A machine-learned model estimated all of the following values to approximate the stated functional; they are not calculations or measurements. Some random noise has been added.

For a defect pair of an interstitial nickel atom and a monovacancy (Ni$_\text{i}$–Vac$_\text{Si}$) in Si, the estimated HSE06 pairing energy (neutral defects, energy released on pairing) is 3.4 eV.
Applied to the (Au_Al + Zr_Al) complex in wurtzite aluminum nitride, estimated HSE06 gives the binding energy E_b (positive = bound) for neutral defects as 4.4 eV.
With exchange and correlation described by estimated r2SCAN, the dopant segregation energy (best interface site relative to the semiconductor interior, negative if the interface is preferred) for the Hf interstitial at the Yb3Si5/SiGe(100) interface (remark: an idealized interface) is about -1.62 eV.
Estimated r2SCAN puts the interface segregation energy (lowest-energy interface site minus semiconductor bulk site) for an extra Ni atom between lattice sites located at the Ge(110)/NbGe2 (CrSi2 type) boundary (remark: an idealized interface) at about -1.47 eV.
